Machine-learning estimates, not calculations

According to ML-estimated r2SCAN+rVV10, cubic CaS(100)/cubic FeSi(100) has a work of separation of 1 J/m².